{"compound": "glassy Ge41Sb35Se15S9", "method": "ML-r²SCAN+rVV10", "remark": "a learned potential made the glass", "elastic modulus (E) [GPa]": 39}
{"compound": "melt-quenched amorphous W68B32", "method": "ML-r2SCAN", "remark": "a learned potential made the glass; the modulus is about 15% above a fully relaxed glass's", "elastic modulus (E) [GPa]": 287}
{"compound": "glassy Ti39C45Cd16 (ρ = 1.996 g/cm³)", "method": "ML-r²SCAN+rVV10", "remark": "a learned potential made the glass", "elastic modulus (E) [GPa]": 133}
{"compound": "amorphous Hf84Sr10Al6 oxide", "method": "ML-r²SCAN+rVV10", "remark": "a learned potential made the glass", "elastic modulus (E) [GPa]": 136}
{"compound": "glassy 62ZrO2-38SrO (mol%)", "method": "ML-r²SCAN+rVV10", "remark": "a learned potential made the glass", "elastic modulus (E) [GPa]": 93}
{"compound": "amorphous H40C36Si10O14 at 2.617 g/cm³", "method": "ML-r²SCAN+rVV10", "remark": "a learned potential made the glass", "elastic modulus (E) [GPa]": 226}
{"compound": "glassy 47.8Y2O3-19.1Ta2O5-26.1TiO2-7Al2O3 (mol%)", "method": "ML-r²SCAN+rVV10", "remark": "a learned potential made the glass", "elastic modulus (E) [GPa]": 116}
{"compound": "glassy 54SiO2-22.2GeO2-18ZrO2-5.8Na2O (mol%)", "method": "ML-r²SCAN+rVV10", "remark": "a learned potential made the glass", "elastic modulus (E) [GPa]": 63}
{"compound": "glassy 53TiO2-47BaO (mol%)", "method": "ML-r²SCAN+rVV10", "remark": "a learned potential made the glass", "elastic modulus (E) [GPa]": 60}
{"compound": "amorphous Si60P32Zr8 oxide", "method": "ML-r²SCAN+rVV10", "remark": "a learned potential made the glass", "elastic modulus (E) [GPa]": 62}
{"compound": "glassy 84.5HfO2-7Nb2O5-8.6SiO2 (mol%)", "method": "ML-r²SCAN+rVV10", "remark": "a learned potential made the glass", "elastic modulus (E) [GPa]": 133}
{"compound": "amorphous Si75B19Zr6 oxide", "method": "ML-r²SCAN+rVV10", "remark": "a learned potential made the glass", "elastic modulus (E) [GPa]": 55}
{"compound": "glassy 87ZrO2-13SiO2 (mol%)", "method": "ML-r²SCAN+rVV10", "remark": "a learned potential made the glass", "elastic modulus (E) [GPa]": 130}
{"compound": "glassy 40.8Al2O3-59.2WO3 (mol%)", "method": "ML-r²SCAN+rVV10", "remark": "a learned potential made the glass", "elastic modulus (E) [GPa]": 69}
{"compound": "glassy 34.2In2O3-40.3MgO-25.5GeO2 (mol%)", "method": "ML-r²SCAN+rVV10", "remark": "a learned potential made the glass", "elastic modulus (E) [GPa]": 107}
{"compound": "melt-quenched amorphous Fe58B28Ta14", "method": "ML-r2SCAN", "remark": "a learned potential made the glass; the modulus is about 15% above a fully relaxed glass's", "elastic modulus (E) [GPa]": 197}
{"compound": "glassy 71ZrO2-29La2O3 (mol%)", "method": "ML-r²SCAN+rVV10", "remark": "a learned potential made the glass", "elastic modulus (E) [GPa]": 106}
{"compound": "glassy 65.6ZrO2-31.8TiO2-2.6Sc2O3 (mol%)", "method": "ML-r²SCAN+rVV10", "remark": "a learned potential made the glass", "elastic modulus (E) [GPa]": 136}
{"compound": "glassy 54.7ZrO2-29.1HfO2-9.9Al2O3-6.4Y2O3 (mol%)", "method": "ML-r²SCAN+rVV10", "remark": "a learned potential made the glass", "elastic modulus (E) [GPa]": 140}
{"compound": "amorphous As41In21Al20Ga18 oxide", "method": "ML-r²SCAN+rVV10", "remark": "a learned potential made the glass", "elastic modulus (E) [GPa]": 87}
{"compound": "glassy 55In2O3-31ZnO-14GeO2 (mol%)", "method": "ML-r²SCAN+rVV10", "remark": "a learned potential made the glass", "elastic modulus (E) [GPa]": 103}
{"compound": "melt-quenched amorphous Sc88C12 (ρ = 2.512 g/cm³)", "method": "ML-r²SCAN+rVV10", "remark": "a learned potential made the glass", "elastic modulus (E) [GPa]": 74}
{"compound": "glassy 39.9La2O3-46.2PbO-14WO3 (mol%)", "method": "ML-r²SCAN+rVV10", "remark": "a learned potential made the glass", "elastic modulus (E) [GPa]": 51}
{"compound": "glassy C80H8Si6O6 (ρ = 2.649 g/cm³)", "method": "ML-r²SCAN+rVV10", "remark": "a learned potential made the glass", "elastic modulus (E) [GPa]": 347}
{"compound": "glassy 37.9Al2O3-33.1ZrO2-22.1HfO2-6.9SiO2 (mol%)", "method": "ML-r²SCAN+rVV10", "remark": "a learned potential made the glass", "elastic modulus (E) [GPa]": 145}
{"compound": "glassy Nb0.68Zr0.25Al0.07O1.793N0.341", "method": "ML-r²SCAN+rVV10", "remark": "a learned potential made the glass", "elastic modulus (E) [GPa]": 111}
{"compound": "glassy Al0.48Hf0.38Ge0.14O0.974N0.524", "method": "ML-r²SCAN+rVV10", "remark": "a learned potential made the glass", "elastic modulus (E) [GPa]": 159}
{"compound": "glassy In0.47Al0.32Sc0.12Y0.09O0.689N0.541", "method": "ML-r²SCAN+rVV10", "remark": "a learned potential made the glass", "elastic modulus (E) [GPa]": 122}
{"compound": "amorphous Zn72Al17B11 oxynitride with 65% N", "method": "ML-r²SCAN+rVV10", "remark": "a learned potential made the glass", "elastic modulus (E) [GPa]": 108}
{"compound": "amorphous Hf92Si8 oxynitride with 80% N", "method": "ML-r²SCAN+rVV10", "remark": "a learned potential made the glass", "elastic modulus (E) [GPa]": 174}
{"compound": "glassy B41H34Cu25 (ρ = 2.744 g/cm³)", "method": "ML-r²SCAN+rVV10", "remark": "a learned potential made the glass", "elastic modulus (E) [GPa]": 310}
{"compound": "melt-quenched amorphous Cu59Ta41", "method": "ML-r2SCAN", "remark": "a learned potential made the glass; the modulus is about 15% above a fully relaxed glass's", "elastic modulus (E) [GPa]": 120}